To the reader: each result here is what a machine-learned model estimates the named functional would give, not a calculation or measurement. Some random noise has been added.

Result for Si (Fd-3m) containing an interstitial Nb atom attached to the dopant-decorated vacancy AlV (remark: all defects neutral), ML-estimated HSE06 level, incremental interstitial binding energy: 2.2 eV.
We consider an overlayer of Pt(001) on β-silicon nitride-type Si3N4(0001) with O at 4.7 atoms per nm² at the buried interface (remark: not checked against measurements), for which the ML-estimated r2SCAN relaxed interfacial work of separation is about 1.21 J/m².
We report the ML-estimated r2SCAN segregation energy for interstitial Au at the amorphous Mg0.8Al0.2O1.1/Si(001) interface (remark: an idealized interface; a learned potential made the glass) as -1.92 eV.
For reference, the ML-estimated r2SCAN relaxed work of separation for an interface holding C at a coverage of 2/3 ML between Ir(001) and zabuyelite-type Li2CO3(001) (remark: not checked against measurements) is 0.2 J/m2.
For the Hf_Ge substitutional defect next to Sb at a site normally held by O in rutile GeO2, the ML-estimated HSE06 pair binding strength (energy by which the neutral pair lies below its separate neutral constituents) is -0.4 eV.
Here the defect-pair binding energy (all species neutral, positive for attraction) for the nearest-neighbour pair of Bi substituting for Ge and one Mn atom in place of a host Ge atom in germanium is given by ML-estimated HSE06 as 1.8 eV.
With the ML-estimated HSE06 functional, the pairing energy (isolated neutral defects minus neutral pair, positive if bound) for a single In atom replacing Mo immediately neighbouring Fe on the Mo sublattice in MoS2 (P63/mmc) works out to 0.8 eV.
Within ML-estimated HSE06, the pairwise binding energy for hexagonal La2O3 with the Pd-on-La substitution sitting right next to the Sb-on-O substitution (remark: all defects neutral) comes to 2.2 eV.
The predicted pairwise binding energy for the nearest-neighbour pair of the W_Ga substitutional defect and Nb occupying one Zn site in crystalline InGaZnO4, with Ga and Zn ordered in rows (remark: all defects neutral), using ML-estimated HSE06, is -0.7 eV.
